Provenance: each value below was estimated by a machine-learned model emulating the named method, and none was calculated or measured. Some random noise has been added.

The entry for an overlayer of Au(111) on Pd-ended PdCoO2(0001) (delafossite structure) with 4.2 atoms of O per square nanometre at the buried interface (remark: not checked against measurements) records the ML-predicted r2SCAN work of separation as 1.4 J/m².
For the segregation energy per dopant atom for an interface between Sn (white tin) and Ge(111) containing S on the Ge sublattice (remark: an idealized interface), the ML-predicted r2SCAN value is -1.79 eV.
If ML-predicted r2SCAN is used for the Sn_Si substitutional defect at the buried interface of Mo3Si (A15)-covered SiGe(110) (remark: an idealized interface), the resulting segregation energy (best interface site versus semiconductor bulk, negative values favour pile-up) is -0.3 eV.
The short answer is that the ML-predicted HSE06 binding energy (cost of moving the two defects far apart, all species neutral) for SrTiO3 (I4/mcm) with a single N atom replacing O sitting right next to one Mo atom in an interstitial position is 3.2 eV.
At the ML-predicted HSE06 level, the binding energy (separated minus paired, all defects neutral) for In0.5Ga0.5As, with In and Ga in alternate (001) planes (the real alloy is mostly random) with Zn at an interstitial site sitting right next to Mn substituting for In is 0.7 eV.
Note on the B interstitial in the first coordination shell of the Pt_Y substitutional defect in Y2O3: binding energy (separated minus paired, all defects neutral) with ML-predicted HSE06 is 3.9 eV.
With ML-predicted r2SCAN+rVV10, the relaxed work of separation for the Pd(111)/spinel-type MgAl2O4(001) junction incorporating 1.4e15 atoms/cm² of Cl (remark: this method failed a lab check: a work of adhesion's change between two substrates) is 0.5 J/m².
ML-predicted HSE06 trap binding energy (last interstitial only, all species neutral, positive if trapped) for the vacancy-dopant cluster ZnV in Ge with interstitial Ni attached: 2.8 eV.
This section concerns one Ti atom in an interstitial position located at the Si(110)/ZrC boundary (remark: an idealized interface), whose bulk-to-interface segregation energy in ML-predicted r2SCAN is about -2.1 eV.
The ML-predicted HSE06 number for the pair binding energy of Ca substituting for Si and Pt on the Si sublattice in adjacent positions in the α-quartz SiO2 lattice (remark: all defects neutral) is 2.8 eV.
With ML-predicted r2SCAN, the solute segregation energy (energy with the dopant at its preferred interface site less that with it in the semiconductor) for the B_Ge substitutional defect at the interface between amorphous La0.6Al0.4O1.5 and Ge(001) (remark: an idealized interface; a learned potential made the glass) is -1.7 eV.
In ML-predicted HSE06, the binding energy (separated minus paired, all defects neutral) associated with a pair of adjacent defects in germanium comprising the Zn_Ge substitutional defect and Co substituting for Ge is 0.0 eV.
Our ML-predicted HSE06 estimate of the binding energy for Ti on a host lattice site adjacent to an interstitial Fe atom in silicon (remark: all defects neutral) is 1.8 eV.
Going by ML-predicted r2SCAN, the segregation energy (dopant energy at the best interface site minus that inside the semiconductor) for C at a site normally held by Si sitting between the LaRh3 (relaxed from COD 1539391) film and the Si(111) surface (remark: an idealized interface) should be -1.1 eV.
Checked the ML-predicted r2SCAN separation energy per unit area (after relaxation, impurity kept on the side that minimizes the energy) for a film of Sb(0001) on X1 oxyorthosilicate-type La2SiO5(100) with 1.3e15 O atoms per square centimetre at the interface (remark: not checked against measurements) and got about 0.27 J/m2.
This section concerns a monovacancy with two P substituted in its first shell in Si (Fd-3m), whose total binding energy (energy released on assembling the neutral cluster from isolated neutral defects) in ML-predicted HSE06 is 3.7 eV.
The table lists the ML-predicted HSE06 neutral-pair binding energy (positive when the pair is more stable than its separate neutral parts) for the 1NN complex of the Ga_Si substitutional defect with Co substituting for Si in SiGe, ordered as zinc blende (the real alloy is random) as about 0.5 eV.
